Predictions of a model fitted to DFT:

Task: estimate the ML-r²SCAN+rVV10 result for two-layer ZnCdAsBr (remark: this method failed a lab check).
Answer: ideal work of separation 0.308 J/m2

Task: estimate the ML-r2SCAN meta-GGA result for Ga in Cu at 650 K.
Answer: grain boundary segregation free energy -0.23 eV

Task: estimate the ML-r2SCAN meta-GGA result for Au1 Ga24 Mn3 Pd1 Pt3 [Cm, monoclinic].
Answer: enthalpy of formation -0.25 eV per atom

Q: What does ML-r2SCAN meta-GGA give for Ru1 Sn2 Ta4 [Cmcm, orthorhombic]?
A: The predicted E$_{gap}$ is 0.00 eV.

Q: What does ML-r2SCAN meta-GGA give for Mn2 O6 W1 [P321, trigonal]?
A: The bulk modulus K is 159 GPa.

Q: What does ML-r2SCAN meta-GGA give for Cd1 F9 Mg2 Tl3 [P$\bar{1}$, triclinic]?
A: The CBM effective mass is 0.65 m_0.

Q: What does ML-r²SCAN+rVV10 give for melt-quenched amorphous Se$_{61}$W$_{39}$ (remark: a learned potential made the glass)?
A: The formation energy is -0.38 eV per atom.

Task: estimate the ML-HSE06 hybrid DFT result for SrAg2SnF8 [P2/m].
Answer: high-frequency dielectric constant 2.34

Task: estimate the ML-HSE06 hybrid DFT result for Ba2 F12 Ge1 Si1 [Cm, monoclinic].
Answer: high-frequency dielectric constant 2.08

Task: estimate the ML-r²SCAN+rVV10 result for Bi6 S10 Se5 Te3 [P$\bar{4}$m2, tetragonal].
Answer: enthalpy of formation -0.26 eV per atom

Task: estimate the ML-r²SCAN with HSE06 band edges result for a substitutional Eu impurity at the Li site in Li2 O3 Sn1 [Pbam, orthorhombic] (under the most favorable growth conditions for the defect) (remark: further charges may be stable).
Answer: formation energy with the Fermi level at midgap 0.43 eV

Q: What does an ML model of a learned potential give for melt-quenched amorphous Al$_{2}$O$_{3}$/MgO-doped SiO$_{2}$ (12.4 mol% Al$_{2}$O$_{3}$ and 4.5 mol% MgO)?
A: The density (d) is 2.29 g/cm^3.

Task: estimate the ML-r²SCAN+rVV10 result for Cs3Cd2Cl7 [I4/mmm].
Answer: CBM effective mass 0.47 m_0

Q: What does ML-HSE06+SOC give for the Cd$_{0.25}$Mg$_{0.75}$S$_{0.0625}$Te$_{0.9375}$–CdMgTe (Cd content 25%) heterointerface grown on CdTe(001) (remark: this method failed a lab check)?
A: The hole barrier from Cd$_{0.25}$Mg$_{0.75}$S$_{0.0625}$Te$_{0.9375}$ into Cd$_{0.25}$Mg$_{0.75}$Te is 0.01 eV.

Q: What does ML-r²SCAN+rVV10 give for melt-quenched amorphous La$_{0.71}$B$_{0.29}$O$_{0.91}$N$_{0.39}$ (remark: a learned potential made the glass)?
A: The mass per unit volume is 5.67 g/cm^3.

Q: What does ML-r2SCAN meta-GGA give for C8H9N3S [P21]?
A: The high-frequency dielectric constant ε$_{∞}$ (r2SCAN) is 3.09.